Read every value below as a machine-learned estimate of what the stated method would give, not as a calculation or measurement. Some random noise has been added.

For the interfacial segregation energy for an interface between NiSi2 and Ge(110) containing boron on a host lattice site (remark: an idealized interface), the ML-r2SCAN value is about -0.5 eV.
The ML-r2SCAN value of the segregation energy (final minus initial energy as the dopant leaves the semiconductor interior for the best interface site) for one molybdenum atom in an interstitial position sitting between the Ir (fcc) film and the Ge(001) surface (remark: an idealized interface) is -3.3 eV.
Going by ML-r2SCAN, the bulk-to-interface transfer energy (dopant energy at the best interface site minus that in the semiconductor) for RuZn3 on Si(001) with phosphorus substituting for Si at the interface (remark: an idealized interface) should be about -0.4 eV.
The entry for TaAl3 (relaxed from COD 4312726) on Si(001) with substitutional tin at the interface (remark: an idealized interface) records the ML-r2SCAN interface segregation energy (lowest-energy interface site minus semiconductor bulk site) as 0.2 eV.
With exchange and correlation described by ML-r2SCAN, the best-site segregation energy (interface minus semiconductor interior) for one platinum atom in an interstitial position in the interfacial region of Sb/Ge(001) (remark: an idealized interface) is -1.6 eV.
Applied to sulfur at an interstitial site at the buried interface of TaB2 (AlB2 type)-covered Si(001) (remark: an idealized interface), ML-r2SCAN gives the segregation energy (energy change on moving the dopant from inside the semiconductor to its most stable interface site) as about -2.6 eV.
The short answer is that the ML-r2SCAN segregation energy (minimum dopant energy over interface sites minus its energy within the semiconductor) for interstitial copper at the interface that Ge(110) forms with TaC (rock salt) (remark: an idealized interface) is -1.7 eV.
ML-r2SCAN best-site segregation energy for interstitial manganese at the interface of Si(110) with an overlayer of PtGe2 (remark: an idealized interface): -1.7 eV.
Entry for the V3Pd/Si(111) interface with nitrogen on a host lattice site (remark: an idealized interface): ML-r2SCAN segregation energy per dopant atom = about -2.0 eV.
